Values estimated by a neural network for real and hypothetical materials

Within ML-r²SCAN+rVV10 with HSE06 band edges, the Ca2SiO4 (100)/InSe (0001) [P63/mmc] heterointerface is found to have a band offset VBM(Ca2SiO4) − VBM(InSe) of -0.15 eV.
Within ML-DFT (r2SCAN), Mg2Sc8CuNiPt4 in R3m is found to have a ħω_p of 3.29 eV.
Hf2V2BTe10 in C2/m, No. 12 was studied in ML-r²SCAN+D4, where its shear modulus G equals 14.9 GPa.
Within ML-r²SCAN with HSE06 band edges, Zr on Ho's site in CsK2Ho(PO4)2 in P-3m1 (remark: further charges may be stable; 4f levels left out) is found to have a (0/-) level relative to the valence band maximum of 6.43 eV.